Properties predicted by machine learning for materials that may not exist (not simulated directly).

Compound; Space group; System; Functional; Remark; Result
Li2Cu9P2O16 (100) surface; #4; from the bulk band edges; ML-r2SCAN meta-GGA; -; ionization potential (IP) 6.27 eV
gallium antimonide GaSb5; #33; (100) surface plane; ML-r²SCAN+rVV10; -; ionization potential (IP) 4.64 eV
Ba2P2O6; P21/c; O vacancy; ML-r²SCAN with HSE06 band edges; further charges may be stable; transition level ε(1+/0) measured from the VBM 1.92 eV
Hf-Ti-Ru compound HfTi4Ru; #12; -; ML-r2SCAN meta-GGA; -; bulk elastic modulus 138 GPa
beryllium zinc sulfide BeZnS2; #160; (11-20) surface plane; ML-r²SCAN+rVV10; -; ionization potential (IP) 6.44 eV
KNb0.75Sb0.25O3–SrZrO3 heterointerface on a (001) Sr0.5Pb0.5SnO3 substrate; -; -; an ML model of a dielectric-dependent hybrid+SOC; this method failed a lab check; conduction band discontinuity ΔE_c (positive if higher in SrZrO3) 2.51 eV
La2RuAu; P4/mmm; (102) surface; ML-r2SCAN meta-GGA; -; r²SCAN adsorption energy of H -0.83 eV
CdS (10-10) contacted by LaSi2; -; -; ML-r2SCAN meta-GGA; -; energy per unit interface area -1.15 J m-2
hafnium vanadium nitride HfVN2; #166; (01-18) surface plane; an ML model of the study of adsorption in HSE06+D4 (starting from r²SCAN's structures); -; E_ads(H) from HSE06+D4 -0.49 eV
P-43m Cu3NbSe4(100) on Fm-3m MgO(100), fit 2; -; -; ML-r²SCAN+rVV10; this method failed a lab check; work of separation 0.67 J m-2
CsTmS2; R-3m, No. 166; palladium incorporated on the thulium sublattice, growth conditions most conducive to defect formation; ML-r²SCAN+rVV10 with HSE06 band edges; further charges may be stable; defect formation energy with E_F halfway between the VBM and CBM 1.66 eV
strontium indium silicide SrInSi; #194; (0001) surface plane; ML-r2SCAN meta-GGA; -; workfunction 2.36 eV
MgCrIn2GeN6; #31; -; ML-HSE06 hybrid DFT; -; predicted E_gap 2.35 eV
gallium titanium oxide Ga4TiO8; #130; -; ML-r2SCAN meta-GGA; -; direction-averaged coefficient of linear thermal expansion (CLTE) at room temperature 6.2 ppm/K
MnTl2SnSb6Te13; #107; -; ML-r²SCAN+rVV10; without LO-TO splitting; maximum zone-center phonon frequency (no LO-TO splitting) 173 cm-1
Au3NbTe4; P-43m; interstitial Nb; ML-DD-RSH-CAM; further charges may be stable; transition level ε(1+/0) measured from the VBM 1.03 eV
LiCaYMg3N4; #1; -; ML-r²SCAN+rVV10; -; predicted E_gap 2.64 eV
amorphous Ag13Sn18Se69; -; -; ML-r²SCAN with HSE06's shift; "a learned potential made the glass; this method failed a lab check"; predicted E_g (Tauc) 0.81 eV
strontium silver zinc fluoride SrAg2ZnF6; #12; -; ML-r2SCAN meta-GGA; -; CBM effective mass 0.54 m_0
1L-PtTe2/PdTe2; -; -; ML-r²SCAN+rVV10 with HSE06 band edges; this method failed a lab check; n-type Schottky barrier height 0.67 eV
magnesium in nickel at 750 K; -; -; ML-r2SCAN meta-GGA; -; ΔG_seg at grain boundaries -0.55 eV
C12H8MnN2Se3Hf; #2; -; ML-HSE06 hybrid DFT; -; predicted E_gap 2.48 eV
CuPdAu4Zn2; R-3m; -; ML-r2SCAN meta-GGA; -; bulk elastic modulus 148 GPa
cesium potassium beryllium hydride Cs2K2BeH6; #8; (021) surface plane; ML-r²SCAN+rVV10; -; E_surf 0.29 J m-2
potassium barium copper hydride KBaCuH4; #11; -; ML-HSE06 hybrid DFT; -; predicted E_gap 3.29 eV
amorphous Nb20Te80; -; -; ML-r²SCAN with HSE06's shift; "a learned potential made the glass; this method failed a lab check"; predicted E_g (Tauc) 0.85 eV
1L-WSe2 covered by amorphous B2Sn2O5; -; -; ML-r²SCAN with hybrid band edges; "a learned potential made the glass; this method failed a lab check"; electron injection barrier 0.60 eV
Zn-Ni-Pt-Rh compound Zn6NiPtRh2; #63; -; ML-r2SCAN meta-GGA; -; heat of formation -0.38 eV/atom
Pd(001) on AlN(11−20) (wurtzite structure); -; -; ML-r²SCAN+rVV10 with HSE06 band edges; -; n-type Schottky barrier height 3.46 eV
KTiTe2; C2/c; -; ML-r²SCAN+rVV10; -; heat of formation -1.02 eV/atom
chalcopyrite AgInTe2 (110)/cubic SrN2O6 (110) stack; -; -; ML-r²SCAN+rVV10 with HSE06 band edges; -; valence band discontinuity ΔE_v (positive if higher in AgInTe2) 4.30 eV
β-Sc2O3–β-Al1.5In0.25Ga0.25O3 heterointerface on a (−201) β-Ga2O3 substrate; -; -; an ML model of a dielectric-dependent hybrid+SOC; this method failed a lab check; valence band discontinuity ΔE_v (positive if higher in β-Sc2O3) 0.25 eV